{"compound": "TlMnRu2O8", "space_group": "C2/m", "method": "ML-r²SCAN", "mean field temperature [K]": 373}